LiHCl<sub>2</sub> (Cm)
functional: ML-DFT (r2SCAN)
ε<sub>elec</sub> from r2SCAN: 2.48